Approximate values from a learned model for known or invented materials (not simulated directly).

Mo3Ga/a-Al2O3 interface by ML-r2SCAN (remark: a learned potential made the glass) => work of separation with slabs frozen at the interface geometry 1.2 J/m²
tetragonal Au3ErSb4Sm2(101) surface [#122], from the bulk band edges by ML-HSE06 (remark: 4f levels left out) => ionization potential (IP) 4.7 eV
orthorhombic Ca3PSb [#60] by ML-r2SCAN+rVV10 => estimated VBM–CBM gap 1.4 eV
hexagonal Ta4AlC3(0001) covered by cubic MgPd(110) by ML-r2SCAN+rVV10 (remark: this method failed a lab check) => ideal work of separation 3.4 J/m²
β-AlxIn1−xGaO3 (x = 0.75)/β-Al1.25In0.5Ga0.25O3 heterostructure on a (010) β-Al0.75In0.25GaO3 substrate by an ML model of a dielectric-dependent hybrid + spin-orbit coupling (remark: this method failed a lab check) => ΔEc (second layer relative to the first layer) -0.1 eV
Cu(111) on top of ZrO2(001) (tetragonal zirconia type) by ML-r2SCAN+rVV10 with HSE06 band edges => Ec − EF at the interface 1.2 eV
orthorhombic Cu4Ga5V2 [#69] by ML-r2SCAN => heat of formation -0.1 eV atom⁻¹
orthorhombic AlPd15Pt2Sc12 [#21] by ML-r2SCAN => plasma energy ħω_p 3.9 eV
rhombohedral Cl6KScTl2 [#148] by ML-r2SCAN+rVV10 => heat of formation -2.0 eV atom⁻¹
cubic Au2Cu4Sb3Se6 [#225] by ML-r2SCAN+rVV10 => heat of formation -0.1 eV atom⁻¹
KNbO3/PbTiO3 on AgTaO3(001) by an ML model of a dielectric-dependent hybrid + spin-orbit coupling (remark: this method failed a lab check) => ΔEc (second layer relative to the first layer) 0.6 eV
Zn2NBr [Pna21] by ML-r2SCAN => heat of formation -0.5 eV atom⁻¹